Provenance: each value below was estimated by a machine-learned model emulating the named method, and none was calculated or measured. Some random noise has been added.

The incremental interstitial binding energy obtained with surrogate HSE06 hybrid DFT for diamond-cubic germanium (Fd-3m) containing a single palladium interstitial attached to a monovacancy with four Be substituted in its first shell (remark: all defects neutral) is about 2.5 eV.
The entry for As_Si–Cd_Ge in zinc-blende SiGe (long-range-ordered alloy) records the surrogate HSE06 hybrid DFT binding energy for neutral pair from neutral constituents (positive means attraction) as 1.9 eV.
Note on As on Ge's site next to interstitial C in diamond-cubic Ge (Fd-3m): pair binding energy (neutral pair from neutral constituents, positive means attraction) with surrogate HSE06 hybrid DFT is 1.5 eV.
The surrogate HSE06 hybrid DFT functional places the binding energy (neutral defects, positive if bound) for substitutional Bi neighboring Mn at an interstitial site (Bi_Ge–Mn_i) in Ge at 0.3 eV.
Going by surrogate HSE06 hybrid DFT, the E_bind (positive = bound) for neutral defects for the (Ag_Ge–Ga_Ge) defect complex in α-Ge should be about 0.5 eV.
Here the total association energy (energy released when the vacancy and all dopants come together, all species neutral) for a dopant-vacancy complex of composition AlP3V in diamond cubic Si is given by surrogate HSE06 hybrid DFT as 6.19 eV.
With exchange and correlation described by surrogate HSE06 hybrid DFT, the stepwise interstitial binding energy for diamond cubic Si (Fd-3m) containing lithium at an interstitial site attached to a complex of one vacancy and one B on adjoining lattice sites (remark: all defects neutral) is 2.0 eV.
For reference, the surrogate HSE06 hybrid DFT total binding energy for the dopant-decorated vacancy Te2B2V in diamond cubic silicon (remark: all defects neutral) is about 7.4 eV.
Surrogate HSE06 hybrid DFT puts the association energy (positive if bound) for neutral pair from neutral constituents for the fluorine-antimony pair (F(Ge)–Sb(Ge)) in diamond-cubic germanium (Fd-3m) at 1.16 eV.
For Pt on Ge's site next to interstitial Ag in zinc-blende SiGe (F-43m, an ordered alloy), we find the surrogate HSE06 hybrid DFT binding energy (positive if they attract) (between neutral defects) to be 1.5 eV.
Based on surrogate HSE06 hybrid DFT, the binding energy (positive = bound) for neutral defects for the lithium–titanium complex (Li_i–Ti_Si) in elemental silicon-I is estimated at 0.7 eV.
Applied to the complex formed when a single tantalum interstitial joins a monovacancy with four Ga substituted in its first shell in diamond cubic Si (remark: all defects neutral), surrogate HSE06 hybrid DFT gives the binding energy of the added interstitial as 1.9 eV.
The surrogate HSE06 hybrid DFT value of the trap binding energy (last interstitial only, all species neutral, positive if trapped) for an extra tungsten atom between lattice sites bound to a dopant-vacancy complex of composition C4V in Si-I is 2.3 eV.
